| crystal | functional | interface energy [J/m²] |
|---|---|---|
| InAlP<sub>2</sub> (110) contacted by ZrNi | ML-r2SCAN meta-GGA | -0.39 |
| AlN (0001) contacted by WP<sub>2</sub> | ML-r2SCAN meta-GGA | 2.44 |
| 4H-SiC (0001) contacted by CrSi | ML-r2SCAN meta-GGA | 2.29 |
| SiGe (110) contacted by Ni<sub>3</sub>B | ML-r2SCAN meta-GGA | 0.31 |
| ZnO (0001) contacted by Ta<sub>3</sub>Au | ML-r2SCAN meta-GGA | -1.68 |
| InAlAs<sub>2</sub> (110) contacted by Y<sub>3</sub>Si<sub>5</sub> | ML-r2SCAN meta-GGA | 0.00 |
| InGaP<sub>2</sub> (110) contacted by PtBi | ML-r2SCAN meta-GGA | 0.46 |
| SiGe (110) contacted by PdPb<sub>2</sub> | ML-r2SCAN meta-GGA | 0.60 |